Task: estimate the ML-r2SCAN with HSE06 band edges result for Ba_Rb in O6 Rb1 Sc2 Ta1 (R3) (under the most favorable growth conditions for the defect) (remark: further charges may be stable).
Answer: formation energy (EF = Eg/2) -0.9 eV

Task: estimate the ML-r2SCAN with HSE06 band edges result for Te_i in Eu6 O12 Te1 (R-3) (under the most favorable growth conditions for the defect) (remark: further charges may be stable).
Answer: formation energy (EF = Eg/2) 4.6 eV

Q: What does ML-r2SCAN with HSE06 band edges give for La_Al in Al1 Be1 La3 S7 (P6_3) (under the most favorable growth conditions for the defect) (remark: further charges may be stable)?
A: The formation energy (EF = Eg/2) is 1.8 eV.

Q: What does an ML model of the study of a defect (r2SCAN, against HSE06's band edges) give for Fe_Zr in N3 Ta1 Zr1 (Pnma) (remark: further charges may be stable)?
A: The defect formation energy E_f (EF at midgap, most favorable chemical potentials) is 3.1 eV.

Q: What does ML-r2SCAN with HSE06 band edges give for O vacancy in CuGa10O16 (R3m) (in the growth that favours it most) (remark: further charges may be stable)?
A: The formation energy (EF = Eg/2) is 0.4 eV.

Q: What does ML-r2SCAN+rVV10 with HSE06 band edges give for Hg on Cd's site in Na4Cd3Hg9S18 (P21) (in the growth that favours it most) (remark: further charges may be stable)?
A: The formation energy (EF = Eg/2) is -0.1 eV.

Q: What does ML-r2SCAN with HSE06 band edges give for V_Mg in Mg3 Mo2 O9 (P2_1/m) (under the most favorable growth conditions for the defect) (remark: further charges may be stable)?
A: The formation energy (EF = Eg/2) is 2.6 eV.

Task: estimate the ML model of the study of a defect (r2SCAN+rVV10, against HSE06's band edges) result for H_i in Ho1 S2 Tl1 (R-3m) (remark: further charges may be stable).
Answer: defect formation energy E_f (EF at midgap, most favorable chemical potentials) 1.7 eV

Task: estimate the ML model of the study of a defect (r2SCAN, against HSE06's band edges) result for Mn_Al in ordered AgAlSe1.5S0.5 (C2) (remark: further charges may be stable).
Answer: defect formation energy E_f (EF at midgap, most favorable chemical potentials) 0.2 eV

Q: What does an ML model of the study of a defect (r2SCAN, against HSE06's band edges) give for Co_Al in Al1 P1 (F-43m) (remark: further charges may be stable)?
A: The defect formation energy E_f (EF at midgap, most favorable chemical potentials) is 1.8 eV.

Task: estimate the ML-r2SCAN with HSE06 band edges result for Vac_Sn in O12 Rb1 Sn2 V3 (R-3) (under the most favorable growth conditions for the defect) (remark: further charges may be stable).
Answer: formation energy (EF = Eg/2) 6.0 eV

Q: What does ML-r2SCAN with HSE06 band edges give for In_Cu in Cu2 Hg1 In2 S5 (Cm) (under the most favorable growth conditions for the defect) (remark: further charges may be stable)?
A: The formation energy (EF = Eg/2) is 0.5 eV.

Task: estimate the ML-r2SCAN with HSE06 band edges result for Ca_i in Ca2 O4 Sn1 (Pbam) (under the most favorable growth conditions for the defect) (remark: further charges may be stable).
Answer: formation energy (EF = Eg/2) 2.4 eV

Task: estimate the ML-r2SCAN with HSE06 band edges result for Cl_i in Cl1 F1 Li2 (P4/nmm) (under the most favorable growth conditions for the defect) (remark: further charges may be stable).
Answer: formation energy (EF = Eg/2) 2.9 eV

Q: What does an ML model of the study of a defect (r2SCAN, against HSE06's band edges) give for H_i in Ge1 Mg1 O3 (Cmcm) (remark: further charges may be stable)?
A: The defect formation energy E_f (EF at midgap, most favorable chemical potentials) is 0.6 eV.

Q: What does ML-r2SCAN with HSE06 band edges give for Lu_Sc in Lu1 O3 Sc1 (Pnma) (under the most favorable growth conditions for the defect) (remark: further charges may be stable)?
A: The formation energy (EF = Eg/2) is 0.3 eV.